Estimates, from a fitted model

# ML-estimated elastic modulus [gigapascals]; ML-estimated enthalpy of formation [eV/at.]
Zr1.57Nb0.43AlN is 260 -1.18
Sm₄FeGa₁₀.₁₇Ge₁.₈₃ is 120 -0.58
CrPPt is 160 -0.54
monoclinic Cs₃Cu₉P₁₁N₃ (space group No. 14) is 67 -0.23
Ta8Ti2C9O (space group Fm-3m) is 450 -0.91
Ti₆V₄C₇S₃ is 340 -1.03
Ge₂Ho₂Cd is 130 -0.77
CeB is 120 -0.49
TeH₈CN is 14 -0.14
OTi₂ is 270 -1.96
LaTi₂S is 110 -1.11
Ti₀.₇Ta₀.₃C is 510 -0.96
Ti0.07V0.93C is 450 -0.55
Eu₀.₃₈Ca₀.₆₂P₂Pd₁.₉ is 120 -0.92
Cu3Sb is 100 -0.03
Ta0.33Fe0.335Si0.2345Al0.1005 is 300 -0.52
HfRuSb is 150 -0.67
rhombohedral Ge₃WO₆ (space group No. 146) is 67 -1.66
Hf7Nb2.25Ta0.75Sr7N3 is 80 -0.43
GdSn₆ is 56 -0.32
Cu₀.₇₅Zn₀.₂₅C₆N₃ClO₂ is 17 -0.01
Ni₁₆Ge₇Rh₆ is 190 -0.37
La₀.₈Er₀.₂Ho₂NbO₇ is 190 -3.64
Ca₄MnCd₃Ge₄ is 90 -0.50
Sn0.25Ge0.75 is 90 0.02
La₀.₈Ho₂.₂NbO₇ is 190 -3.65
Er₀.₂₂Yb₁.₇₈Si₂O₇ is 180 -3.50
Fe0.48Ni2.52P2O8 is 160 -2.04
Ni₀.₀₄Ti₀.₉₆ is 90 -0.04
Ti₆AlGeC₄ is 310 -0.89